Machine-learning estimates, not calculations

According to ML-estimated r2SCAN+rVV10, trigonal CaMg$_2$Sb$_2$ (10$\bar{1}$1)/orthorhombic PbCl$_2$ (100) has an ideal work of separation of 0.3 J m-2. According to ML-estimated r2SCAN+rVV10, cubic Cs$_2$TeBr$_6$ (100)/tetragonal Sr$_2$ZnN$_2$ (001) has an ideal work of separation of 0.2 J m-2. At the ML-estimated r2SCAN+rVV10 level, trigonal ZrS$_2$ (0001)/trigonal MgI$_2$ (0001) shows an ideal work of separation of 0.2 J m-2. According to ML-estimated r2SCAN+rVV10, hexagonal Tc (10$\bar{1}$1)/rhombohedral ZnSnF$_6$ (01$\bar{1}$2) (remark: this method failed a lab check: work of separation) has an ideal work of separation of 0.9 J m-2. At the ML-estimated r2SCAN+rVV10 level, Im-3m Mo(111) on P6/mmm ScB2(10-11) shows an ideal work of separation of 3.6 J m-2. At the ML-estimated r2SCAN+rVV10 level, tetragonal Cr$_5$B$_3$ (112)/tetragonal TaMoN (001) shows an ideal work of separation of 3.2 J m-2. According to ML-estimated r2SCAN+rVV10, orthorhombic YSi (111)/tetragonal MgSiAs$_2$ (100) (remark: this method failed a lab check: work of separation) has an ideal work of separation of 1.6 J m-2. At the ML-estimated r2SCAN+rVV10 level, tetragonal W$_5$Si$_3$ (100)/cubic MgAg (100) shows an ideal work of separation of 2.2 J m-2.